In place of calculations or measurements, all entries below give a machine-learned model's estimate of what the named method would yield. Some random noise has been added.

In the surrogate r²SCAN description of an interface holding S at 14.2 atoms per nm² between W(110) and IrO2(100) (remark: not checked against measurements), the relaxed separation energy per unit area is 0.5 J/m2.
Property: relaxed separation energy per unit area; system: an overlayer of Zr(0001) on AlF3(11-20) with 7.7 Mg atoms per square nanometre at the buried interface (remark: not checked against measurements); surrogate r²SCAN value: 0.87 J/m2.
The surrogate r²SCAN data give the relaxed film-substrate work of separation for the Os(0001)/CaF2(111) stack with N at 0.38 monolayer coverage between the layers (remark: not checked against measurements) as 0.35 J/m2.
For Mg(0001) in contact with Mo2C(111) across an interface containing Cl at 0.92 monolayer coverage (remark: not checked against measurements), surrogate r²SCAN gives the impurity-modified work of separation as about 0.4 J/m2.
If you need the separation energy per unit area (after relaxation, impurity kept on the side that minimizes the energy) for the Ag(001)-on-TiN(001) interface carrying Al at a coverage of 1.10 ML (remark: not checked against measurements), surrogate r²SCAN gives 1.4 J/m2.
Surrogate r²SCAN puts the interfacial work of separation for the In(101)/NiSi2(110) boundary decorated with S at a coverage of 1/2 ML (remark: not checked against measurements) at 0.5 J/m2.
For the work of separation of an interface holding O at an areal density of 10.6 nm^-2 between Ag(111) and W2C(101) (remark: not checked against measurements), surrogate r²SCAN yields 0.57 J/m2.
Here the work of separation (relaxed, with the impurity staying on whichever surface gives the lower energy) for Pt(111) on CaF2(111) with F at a coverage of 1/4 ML trapped beneath the film (remark: not checked against measurements) is given by surrogate r²SCAN as 0.6 J/m2.
The table lists the surrogate r2SCAN+rVV10 relaxed interfacial work of separation for the Tl(0001)-on-Na2O(111) interface carrying 3.3e14 O atoms per square centimetre (remark: this method failed a lab check: a work of adhesion's change between two substrates) as 0.54 J/m2.
Applied to Ag(111) bonded to VN(001) with 8.4e14 atoms/cm² of Cr in between (remark: not checked against measurements), surrogate r²SCAN gives the separation energy per unit area (after relaxation, impurity kept on the side that minimizes the energy) as about 2.26 J/m2.
System: an overlayer of Al(001) on MoSi2(001) with Zr at a dose of 9.8e14 cm^-2 at the buried interface (remark: this method has passed no lab check, and failed one on pairs that react); functional: surrogate r2SCAN+rVV10; relaxed separation work (lower of the values for leaving the impurity on the film or on the substrate): 4.10 J/m2.
The entry for Cr(110) on ZrN(110) with 12.4 atoms/nm² of Zr between them (remark: this method has passed no lab check, and failed one on pairs that react) records the surrogate r2SCAN+rVV10 work of separation as about 3.3 J/m2.
